crystal; functional; remark; result
monolayer PdS2 on Pt(111); ML-r2SCAN+rVV10 with HSE06 band edges; this method failed a lab check; electron barrier 0.79 eV
a-La0.44Hf0.35Sr0.21O0.92N0.43; ML-r2SCAN; a learned potential made the glass; static dielectric constant 21.4